Within ML-r2SCAN, the (321) face of cubic W6InNi (space group Pm-3) is found to have a surface energy of 2.8 J/m2. The (10-14) face of rhombohedral DyHoZr6N2 (space group R-3m) was studied in ML-r2SCAN, where its surface energy equals 1.7 J/m2.